tetragonal Sr₄Au [I4₁/amd, tetragonal] by ML-r2SCAN meta-GGA -> longitudinal sound speed 2.8 km/s
trigonal NaFe₁₂As₆ [P-31m, trigonal] by ML-r2SCAN meta-GGA -> longitudinal sound speed 4.3 km/s
hexagonal La₂Cu₂AgP [P-6m2, hexagonal] by ML-r2SCAN meta-GGA -> longitudinal sound speed 4.2 km/s
orthorhombic MgRhAs [Pnma, orthorhombic] by ML-r2SCAN meta-GGA -> longitudinal sound speed 5.1 km/s
cubic Lu₃KN [Pm-3m, cubic] by ML-r2SCAN meta-GGA -> longitudinal sound speed 3.6 km/s
hexagonal Hf₃Au₄Si₂ [P-62m, hexagonal] by ML-r2SCAN meta-GGA -> longitudinal sound speed 4.2 km/s
Sc2(SO4)3 [C2/c] by ML-r2SCAN meta-GGA -> longitudinal sound speed 6.2 km/s
monoclinic Te₇Se₂ [P2₁/c, monoclinic] by ML-r2SCAN meta-GGA -> longitudinal sound speed 2.5 km/s
CeThF7 [P21] by ML-r²SCAN+U -> longitudinal sound speed 4.3 km/s
orthorhombic Tm₄SiBCN [Cmm2, orthorhombic] by ML-r2SCAN meta-GGA -> longitudinal sound speed 5.1 km/s
monoclinic Sr₆Hf₃PtAu₁₁ [P2/c, monoclinic] by ML-r2SCAN meta-GGA -> longitudinal sound speed 3.0 km/s
orthorhombic In₅Rh₆Sc [Immm, orthorhombic] by ML-r2SCAN meta-GGA -> longitudinal sound speed 4.9 km/s
orthorhombic Sr₂ScInSe₅ [Cmc2₁, orthorhombic] by ML-r²SCAN+rVV10 -> longitudinal sound speed 3.9 km/s
orthorhombic Sr₃Pd₂Au [Cmmm, orthorhombic] by ML-r2SCAN meta-GGA -> longitudinal sound speed 3.2 km/s
orthorhombic Pt₃Mn₂RhSi₃ [Amm2, orthorhombic] by ML-r2SCAN meta-GGA -> longitudinal sound speed 5.0 km/s
triclinic ScI₂ [P-1, triclinic] by ML-r2SCAN meta-GGA -> longitudinal sound speed 2.6 km/s
monoclinic Ag₃PtP₇ [Cm, monoclinic] by ML-r2SCAN meta-GGA -> longitudinal sound speed 4.9 km/s
hexagonal WBe₂C₂ [P6₃/mmc, hexagonal] by ML-r2SCAN meta-GGA -> longitudinal sound speed 8.3 km/s
monoclinic Sm₃Ta₂Ti₄Ge₈As₆ [Pm, monoclinic] by ML-r2SCAN meta-GGA -> longitudinal sound speed 5.2 km/s
LaIn3Si2 [P6/mmm] by ML-r2SCAN meta-GGA -> longitudinal sound speed 3.9 km/s
triclinic Ba₂SnSbP [P1, triclinic] by ML-r²SCAN+rVV10 -> longitudinal sound speed 3.1 km/s
Sr2BiInSe5 [Cmc21] by ML-r²SCAN+rVV10 -> longitudinal sound speed 3.6 km/s
monoclinic C₁₈H₁₂CoN₂S₂ [P2₁/c, monoclinic] by ML-r²SCAN+rVV10 -> longitudinal sound speed 3.8 km/s
monoclinic AgCu₂PdF₈ [C2/m, monoclinic] by ML-r2SCAN meta-GGA -> longitudinal sound speed 4.4 km/s
NiY2Zn3 [P4/mmm] by ML-r2SCAN meta-GGA -> longitudinal sound speed 4.4 km/s
rhombohedral In₄TiPd₂Ag [R-3m, rhombohedral] by ML-r2SCAN meta-GGA -> longitudinal sound speed 3.9 km/s
orthorhombic Y₆CoIn₅ [Cmmm, orthorhombic] by ML-r2SCAN meta-GGA -> longitudinal sound speed 4.0 km/s
hexagonal ZrSc₁₂Ti₂Ga₉ [P6₃/mmc, hexagonal] by ML-r2SCAN meta-GGA -> longitudinal sound speed 5.7 km/s
La3SmFe2Ga2O12 [R32] by ML-r2SCAN meta-GGA -> longitudinal sound speed 6.5 km/s
Cu2V2O7 [C2/m] by ML-r2SCAN meta-GGA -> longitudinal sound speed 5.3 km/s
monoclinic PbInS₂Br [P2₁/m, monoclinic] by ML-r²SCAN+rVV10 -> longitudinal sound speed 3.1 km/s
Sc12Ni6Ti [Im-3] by ML-r2SCAN meta-GGA -> longitudinal sound speed 5.3 km/s